- Ba2Ce9Hg3O4 in P-31c: ML-r²SCAN Drude plasma frequency 1.47 eV
- FeSn$_{4}$ in I4/mmm: ML-r²SCAN Drude plasma frequency 5.29 eV
- Ag$_{2}$LaSe$_{4}$Sn in P2/m: ML-r²SCAN+rVV10, from the Fermi surface mean free-carrier plasma frequency ω$_{pl}$ 2.78 eV
- Nb3Mn6PrCe3Sb18 in P-31m: ML-r²SCAN Drude plasma frequency 2.13 eV